Estimated by a model fitted to DFT

{"formula": "ferroelectric orthorhombic hafnium(IV) oxide", "case": "lithium replacing hafnium adjacent to silicon replacing hafnium", "xc": "estimated HSE06", "remark": "shallow levels aren't counted", "ε(-/3-) − E_v [eV]": 1.88}
{"formula": "monoclinic ZrO2", "sg": "P21/c", "case": "Mg on Zr's site next to W on Zr's site", "xc": "ML-HSE06", "remark": "shallow levels aren't counted", "ε(2-/3-) − E_v [eV]": 5.16}